Estimates for ideal, clean interfaces

monoclinic NbAs2(10-1)/MAX-phase Ti2GaN(0001) junction
functional: ML-r2SCAN+rVV10
work of separation: 3.4 J m⁻²

tetragonal WSi2(101)/B1 CdO(100) junction
functional: ML-r2SCAN+rVV10
remark: this method failed a lab check: work of separation
work of separation: 1.85 J m⁻²

Mn5Si3-type Ti5Si3(0001)/trigonal CaZn2As2(0001) junction
functional: ML-r2SCAN+rVV10
remark: this method failed a lab check: work of separation
work of separation: 2.89 J m⁻²

Cmc21 WP2(021) on Fm-3m TiC(100)
functional: ML-r2SCAN+rVV10
work of separation: 1.63 J m⁻²